Neither calculated nor measured, every value below is a machine-learned model's estimate of what the named method would find. Some random noise has been added.

The entry for a single W interstitial at the boundary between Si(100) and a film of Er₅Si₃ (remark: an idealized interface) records the estimated DFT (r2SCAN) segregation energy (negative when the best interface site is more stable than a site inside the semiconductor) as about -2.4 eV.
Within estimated DFT (r2SCAN), the relaxed work of separation (impurity left on the energetically preferred surface) for Zr(0001) in contact with TiSi(110) across an interface containing a sheet density of 2.7e14 Zr atoms per cm² (remark: not checked against measurements) comes to 3.21 J m-2.
The value we adopt for the estimated hybrid DFT (HSE06) Eb for neutral pair from neutral constituents (positive if bound) of a sulfur–tungsten defect pair (S_Si–Wᵢ) in elemental silicon-I is 1.18 eV.
In estimated DFT (r2SCAN), the interfacial work of separation associated with an overlayer of CuZn(110) on MoB₂(011̄2) with an amount of P equivalent to 1/4 ML at the buried interface (remark: not checked against measurements) is 1.80 J m-2.
We report the estimated hybrid DFT (HSE06) E_b for neutral defects (isolated defects minus complex) for a vacancy of Ga next to Ge on In's site in CuAu-I ordered InGaAs2 (P-4m2, an ordered alloy) as 1.10 eV.
For the work of separation (relaxed separated slabs minus the joined interface, per unit area, with the impurity on its preferred side) for an overlayer of TiN(001) on TaN-terminated Ta₂N(112̄1) with 0.29 ML of O at the buried interface (remark: this method has passed no lab check, and failed one on pairs that react), the estimated r2SCAN+rVV10 value is about 1.2 J m-2.
The table lists the estimated r2SCAN+rVV10 work of separation (relaxed separated slabs minus the joined interface, per unit area, with the impurity on its preferred side) for an overlayer of Pt(001) on NaTaO₃(120) with 7.5e14 atoms/cm² of Si at the buried interface (remark: this method failed a lab check: a work of adhesion's change between two substrates) as 1.42 J m-2.
For YGe on Si(111) with an extra vanadium atom between lattice sites at the interface (remark: an idealized interface), the interface segregation energy (referenced to the dopant inside the semiconductor, negative if the best interface site attracts it) expected from estimated DFT (r2SCAN) is -1.40 eV.
If you need the binding energy (positive if they attract) (between neutral defects) for interstitial N next to interstitial S in diamond-cubic Ge (Fd-3m), estimated hybrid DFT (HSE06) gives 2.2 eV.
Here the pairing energy for neutral pair from neutral constituents (energy cost of separating the pair) for La on Cu's site next to interstitial O in Cu2O (Pn-3m) is given by estimated hybrid DFT (HSE06) as 2.3 eV.
The best-site segregation energy (interface minus semiconductor interior) that estimated DFT (r2SCAN) assigns to the Ta interstitial in the interfacial region of NiZn/Si(100) (remark: an idealized interface) is about -2.13 eV.
When Se substituting for Ge sitting between the Ni₂Ge (Co2Si type) film and the Ge(110) surface (remark: an idealized interface) is treated with estimated DFT (r2SCAN), the segregation energy (minimum dopant energy over interface sites minus its energy within the semiconductor) is -1.9 eV.
Here the neutral-interstitial binding energy for the Li interstitial bound to a monovacancy with two C substituted in its first shell in diamond-cubic Ge (Fd-3m) is given by estimated hybrid DFT (HSE06) as about 2.7 eV.
As for germanium (Ge) containing Zr at an interstitial site attached to a vacancy whose nearest neighbours include three B, the interstitial detachment energy (cost of moving the added interstitial far from the cluster, all species neutral) with estimated hybrid DFT (HSE06) comes out at about 4.94 eV.
Within estimated DFT (r2SCAN), the segregation energy per dopant atom for an interface between Ti and Si(100) containing Mg on the Si sublattice (remark: an idealized interface) comes to -3.1 eV.
The entry for a gold–molybdenum defect pair (Au(Ge)–Mo(i)) in diamond-cubic Ge (Fd-3m, cubic) records the estimated hybrid DFT (HSE06) pair binding energy (energy released on pairing) for neutral defects as about 1.4 eV.
For the binding energy Eb for neutral defects (positive means attraction) for nickel in an interstitial position next to an oxygen vacancy in rhombohedral LAO, the estimated hybrid DFT (HSE06) value is 2.8 eV.
For an interstitial Li atom at an interface site in the amorphous Zr₀.₈Sc₀.₂O₁.₉/Ge(100) stack (remark: an idealized interface; a learned potential made the glass), the estimated DFT (r2SCAN) best-site segregation energy is -2.46 eV.
